Surrogate-model predictions

formula & symmetry & case & functional & remark & result \\
\hline
wurtzite BeO & - & single B atom replacing Be as a nearest neighbour of Cl occupying one O site & ML-HSE06 & shallow levels aren't counted & transition level for +2/0 relative to the VBM 5.94 eV \\
hexagonal GaN & - & complex of the gallium vacancy and a chlorine atom at an interstitial site & estimated HSE06 & shallow levels aren't counted & -1/-2 ionization level above the VBM 1.98 eV \\
4H-SiC & - & nearest-neighbor pair of selenium at a carbon site and phosphorus in place of one silicon atom & ML-estimated HSE06 & shallow levels aren't counted & +1/0 thermodynamic level (from VBM) 3.11 eV \\
monoclinic Ga2O3 & - & complex of Be on the Ga site and substitutional Ta on the Ga sublattice & ML-predicted HSE06 & shallow levels aren't counted & thermodynamic charge transition level (+2/+1) from the valence band 0.35 eV \\
zinc blende gallium(III) arsenide & F$\bar{4}$3m, #216 & defect pair of vanadium at an interstitial site and gallium-site tin & ML-estimated HSE06 hybrid DFT & shallow levels aren't counted & (+/2+) defect level above the top of the valence band 0.83 eV \\
alpha-Al2O3 & R-3c & nearest-neighbour pair of the Be_Al substitutional defect and the Ti-on-Al substitution & ML-HSE06 & shallow levels aren't counted & transition level above valence band (+1/0) 0.69 eV \\
cuprite Cu2O & - & interstitial H beside a Sn atom occupying a Cu site & ML-predicted HSE06 & shallow levels aren't counted & +1/0 thermodynamic level (from VBM) 0.69 eV \\
monoclinic HfO2 & P21/c & C_i defect immediately neighbouring an extra K atom between lattice sites & ML-predicted HSE06 & shallow levels aren't counted & (+2/+1) level measured from the valence band maximum 2.79 eV \\
orthorhombic Si2N2O & - & Ta_Si-Cr_i pair & surrogate HSE06 & shallow levels aren't counted & energy of the +1/0 transition above the valence band top 4.07 eV \\
hexagonal La2O3 & - & Hf-on-La substitution adjacent to interstitial Cr & ML-estimated HSE06 & shallow levels aren't counted & position of the +2/+1 level above the VBM 3.54 eV \\
h-BN & - & substitutional Si on the B site as a nearest neighbour of one P atom in place of a host N atom & estimated HSE06 & shallow levels aren't counted & transition level above valence band (0/-1) 3.48 eV \\
zinc-blende AlAs & - & W replacing an Al atom beside substitutional La on the Al sublattice & estimated HSE06 & shallow levels aren't counted & transition level above valence band (+1/0) 1.46 eV \\